# Surrogate-model predictions for materials that may not exist (not first-principles results)

With ML-r²SCAN+rVV10, we obtain for Ba2SnS4 in Ama2 (T/K = 300) a κ_lat without phonon-isotope scattering of 0.58 W/(m K).
Calculations on Fm-3m AgBr(110) on P2/c ScNbO4(110) with ML-r²SCAN+rVV10 with HSE06 band edges yield a ΔEv (AgBr relative to ScNbO4) of 2.22 eV.